Surrogate-model predictions for known or invented materials (not first-principles results)

crystal & space group & system & method & remark & (+1/0) defect level above the top of the valence band [eV] \\
\hline
triclinic Ca1 Ge1 O11 Zr4 & P$\bar{1}$, No. 2 & V$_{O}$ center & ML-r²SCAN with HSE06 band edges & further charges may be stable & 3.70 \\
orthorhombic Be1 Hg2 Te3 & Cmc2$_1$, No. 36 & Br$_{Te}$ center & ML-r²SCAN+rVV10 with HSE06 band edges & further charges may be stable & 1.11 \\
orthorhombic Bi2 O1 Sr4 & Pmmm, No. 47 & V$_{O}$ center & ML-hybrid DFT (HSE06) & further charges may be stable & 0.97 \\
Ca3GeO & Pm-3m & Ru on Ca's site & ML-r²SCAN with HSE06 band edges & further charges may be stable & 0.03 \\
monoclinic ordered MgSiSb$_{0.5}$P$_{1.5}$ & C2, No. 5 & V$_{P}$ center & ML-r²SCAN with HSE06 band edges & further charges may be stable & 0.86 \\
SrCa2P2 & P-3m1 & Mn on Ca's site & ML-hybrid DFT (HSE06) & further charges may be stable & 0.14 \\
CuVO4 & Cmcm & O vacancy & ML-hybrid DFT (HSE06) & further charges may be stable & 1.43 \\
monoclinic Ba2 Ge1 S2 Se2 & P2$_1$/m, No. 11 & S$_{Se}$ center & ML-r²SCAN+rVV10 with HSE06 band edges & further charges may be stable & 0.18 \\
hexagonal As1 H13 O7 Se14 Si5 & P6$_3$, No. 173 & V$_{H}$ center & ML-hybrid DFT (HSE06) & further charges may be stable & 0.74 \\
orthorhombic Pt1 Se1 Sn1 & Pca2$_1$, No. 29 & H$_{i}$ center & ML-hybrid DFT (HSE06) & further charges may be stable & 0.61 \\
tetragonal Ga4 Sb2 Si1 Te1 & I$\bar{4}$2m, No. 121 & Sb$_{Si}$ center & ML-r²SCAN+rVV10 with HSE06 band edges & further charges may be stable & 1.07 \\
ZnGa2GeN4 & I-42m & Ge vacancy & ML-hybrid DFT (HSE06) & further charges may be stable & 1.83 \\
LiCd2InSe4 & I-42m & In on Cd's site & ML-r²SCAN+rVV10 with HSE06 band edges & further charges may be stable & 2.00 \\
hexagonal Al1 N1 & P6$_3$mc, No. 186 & Si$_{N}$ center & ML-r²SCAN with HSE06 band edges & further charges may be stable & 2.23 \\
triclinic As1 O6 Sb3 & P$\bar{1}$, No. 2 & Br$_{O}$ center & ML-hybrid DFT (HSE06) & further charges may be stable & 2.44 \\
rhombohedral Cu1 La1 O2 & R$\bar{3}$m, No. 166 & Co$_{Cu}$ center & ML-r²SCAN with HSE06 band edges & further charges may be stable & 1.32 \\
orthorhombic Pd3 Rb2 Se4 & Fddd, No. 70 & F$_{Se}$ center & ML-hybrid DFT (HSE06) & further charges may be stable & 0.77 \\
cubic Nd5 O12 Y3 & Ia$\bar{3}$d, No. 230 & Nd$_{Y}$ center & ML-hybrid DFT (HSE06) & further charges may be stable; 4f levels left out & 0.55 \\
hexagonal Ag1 Al1 O2 & P6$_3$/mmc, No. 194 & Sr$_{Ag}$ center & ML-r²SCAN with HSE06 band edges & further charges may be stable & 2.75 \\
trigonal Mg1 Nb2 O9 Sr3 & P$\bar{3}$m1, No. 164 & V$_{O}$ center & ML-r²SCAN with HSE06 band edges & further charges may be stable & 3.95 \\
orthorhombic Cu2 K1 Nb1 Se4 & Ama2, No. 40 & Ba$_{K}$ center & ML-hybrid DFT (HSE06) & further charges may be stable & 1.81 \\
rhombohedral Al1 F3 & R$\bar{3}$c, No. 167 & Al$_{i}$ center & ML-DD-RSH-CAM & further charges may be stable & 8.97 \\
SrCF & C2/m & F vacancy & ML-DD-RSH-CAM & further charges may be stable & 5.45 \\
orthorhombic Ge2 N2 O1 & Cmc2$_1$, No. 36 & Pd$_{Ge}$ center & ML-r²SCAN with HSE06 band edges & further charges may be stable & 1.28 \\
rhombohedral In1 Nb1 O4 & R3m, No. 160 & F$_{O}$ center & ML-hybrid DFT (HSE06) & further charges may be stable & 4.05 \\
Ba2MgSi2O7 & C2/c & N on O's site & ML-DD-RSH-CAM & further charges may be stable & 2.23 \\
triclinic Bi1 S3 Sb1 & P1, No. 1 & Ni$_{Sb}$ center & ML-r²SCAN+rVV10 with HSE06 band edges & further charges may be stable & 0.36 \\
monoclinic In2 S3 & Cc, No. 9 & In$_{i}$ center & ML-r²SCAN with HSE06 band edges & further charges may be stable & 2.09 \\
CdHfO3 & R-3 & interstitial O & ML-r²SCAN with HSE06 band edges & further charges may be stable & 0.86 \\
rhombohedral F6 Pd1 Zn1 & R$\bar{3}$, No. 148 & Al$_{Zn}$ center & ML-DD-RSH-CAM & further charges may be stable & 4.10 \\
Bi2Te3 & R-3m & O on Bi's site & ML-r²SCAN+rVV10 with HSE06 band edges & further charges may be stable & 0.18 \\
orthorhombic As2 Ba2 Mg1 & Cmc2$_1$, No. 36 & La$_{Ba}$ center & ML-hybrid DFT (HSE06) & further charges may be stable & 1.48 \\